Machine-learning estimates for materials that may not exist (not first-principles results):

Calculations on a (113)-oriented surface of Cu-Mo-Ga-Sn compound Cu8MoGa2Sn (P42/mmc) with ML-r²SCAN yield a surface energy σ of 1.42 J/m².
Calculations on amorphous Hf45B32Y23 oxide with ML-r²SCAN+rVV10 (remark: a learned potential made the glass) yield an E-modulus of 115 GPa.
With ML-r²SCAN, we obtain for a (100)-oriented surface of neodymium osmium oxide (NdOsO4) (Pna21) (from the bulk band edges) (remark: 4f levels left out) an ionization potential of 5.00 eV.
With ML-HSE06 with spin–orbit coupling, we obtain for the interface of In0.125Al0.625Ga0.25As0.5Sb0.5 with GaAs1−xSbx (x = 0.75), pseudomorphic on InP(001) (remark: this method failed a lab check) a barrier height for holes going from In0.125Al0.625Ga0.25As0.5Sb0.5 to GaAs0.25Sb0.75 of -0.51 eV.
Calculations on calcium cadmium phosphide (Ca2CdP2) (Pmmn) with ML-r²SCAN yield a formation enthalpy of -1.07 eV atom⁻¹.
With ML-r²SCAN+rVV10 with HSE06 band edges, we obtain for the rhombohedral BaTiF6(11-20)/tetragonal Cu2ZnGeSe4(001) heterointerface a barrier height for holes going from BaTiF6 to Cu2ZnGeSe4 of -5.59 eV.
With ML-r²SCAN, we obtain for Hf2AuP (R-3m) a shear elastic modulus of 53 GPa.
Calculations on GeMgS3SeZn2 (010) (Pmn21) with ML-r²SCAN yield a surface energy σ of 0.35 J/m².
With ML-PBEsol, we obtain for LuFeAl2 (Cmcm) a shear elastic modulus of 53 GPa.
With ML-HSE06, we obtain for the N_O defect in CMn2N2O (Pccn) (remark: further charges may be stable) a (0/−) defect level above the top of the valence band of 0.46 eV.
Calculations on Ti3In5 (Cmcm) with ML-r²SCAN yield a formation enthalpy of -0.19 eV atom⁻¹.
With ML-r²SCAN+rVV10, we obtain for B24F6H20O2 (P-1) an electron effective mass m* of 4.0 mₑ.
With an ML model of a dielectric-dependent hybrid with spin–orbit coupling, we obtain for Ba0.5Sr0.5HfO3/CaZrO3 on SrHf0.5Ge0.5O3(001) (remark: this method failed a lab check) a barrier height for holes going from Ba0.5Sr0.5HfO3 to CaZrO3 of -0.02 eV.
With ML-r²SCAN+rVV10 with HSE06 band edges, we obtain for P-3m1 Nd2O2Se(01-11) on R-3m RbTmO2(10-11) (remark: 4f levels left out) a barrier height for holes going from Nd2O2Se to RbTmO2 of 1.61 eV.
With ML-r²SCAN+rVV10, we obtain for amorphous Si56Se26S18 (remark: a learned potential made the glass) an E-modulus of 39.6 GPa.
Calculations on amorphous SiO2-K2O-Na2O-Li2O (molar ratio 68.4:19.7:7.9:3.9) with ML-r²SCAN (remark: a learned potential made the glass) yield a zero-frequency dielectric constant of 6.10.
With ML-PBEsol, we obtain for a (111)-oriented surface of titanium gold silicide (Ti2AuSi2) (P4/mbm) a WF of 4.50 eV.
Calculations on the interface of InxGa1−xAs (x = 0.25) with GaAs1−xSbx (x = 0.1875), pseudomorphic on AlSb(001) with ML-HSE06 with spin–orbit coupling (remark: this method failed a lab check) yield a barrier height for holes going from In0.25Ga0.75As to GaAs0.8125Sb0.1875 of -0.15 eV.
With ML-HSE06 with spin–orbit coupling, we obtain for In0.6875Al0.3125As0.375Sb0.625/In0.3125Al0.3125Ga0.375Sb on In0.375Al0.625Sb(001) (remark: this method failed a lab check) a barrier height for electrons going from In0.6875Al0.3125As0.375Sb0.625 to In0.3125Al0.3125Ga0.375Sb of 0.34 eV.
With ML-HSE06, we obtain for Ca7FGe4NbO17 (P-1) a predicted band gap Eg of 5.35 eV.
With ML-r²SCAN, we obtain for CoNiPt2Ru2Ti2 (P-4m2) a predicted band gap Eg of 0.00 eV.
Calculations on vacancy-mediated silicon self-diffusion in O4SiSr2 (Pna21) (ion charge: 3, path: the easiest) with ML-r²SCAN+U on a learned potential's paths yield an E_mig of 2.33 eV.
With ML-PBEsol, we obtain for a (0001)-oriented surface of Li-Ir compound Li3Ir (P-6m2) a WF of 2.53 eV.
Calculations on cubic CsH(100) with a δ-NbN(100) overlayer with ML-r²SCAN+rVV10 with HSE06 band edges (remark: this method failed a lab check) yield a barrier height ΦBn of 0.27 eV.
Calculations on Ta8SeS (C2/m) with ML-r²SCAN+rVV10 yield a predicted band gap Eg of 0.00 eV.
With ML-r²SCAN, we obtain for Mg4O10Si3 (P31m) a high-frequency dielectric constant ε∞ (r2SCAN) of 2.64.
With ML-r²SCAN+rVV10, we obtain for R-3m Sr3P2O8(0001) on I4/mmm MoSi2(101) (remark: this method failed a lab check) a work of interfacial separation of 0.39 J/m².
With ML-r²SCAN+rVV10, we obtain for P-3m1 HfTe2(0001) on I4/mmm BaO2(001) (remark: this method failed a lab check) a work of interfacial separation of 0.33 J/m².
With ML-r²SCAN, we obtain for GaSi3Sn21Sb4As28Au7 (P4/mmm) a bulk modulus B of 69 GPa.
Calculations on a (111)-oriented surface of cesium sodium thallium bromide (Cs2NaTlBr6) (Fm-3m) with ML-r²SCAN+rVV10 yield a surface energy σ of 0.26 J/m².
Calculations on K3Gd(C2O4)3·3H2O (P-1) with ML-r²SCAN+rVV10 yield a shear elastic modulus of 12.4 GPa.
With ML-r²SCAN, we obtain for amorphous Ge46S38P9Si7 (remark: a learned potential made the glass) a zero-frequency dielectric constant of 17.3.